Estimates for ideal, clean interfaces

{"compound": "rhombohedral perovskite-structured LaAlO3(10−10)–Pt(111) interface", "method": "estimated r²SCAN+rVV10", "remark": "this method failed a lab check: a work of adhesion's change between two substrates", "work of separation W_sep [J m⁻²]": 1.1}